Properties predicted by machine learning for possibly hypothetical materials (not simulated directly).

| Compound | Symmetry | Case | Method | Migration energy [eV] |
|---|---|---|---|---|
| C10H20O2Si | P-1 | hydrogen interstitial migration, ion charge: 2, path: the easiest | ML-r²SCAN on a learned potential's paths | 0.49 |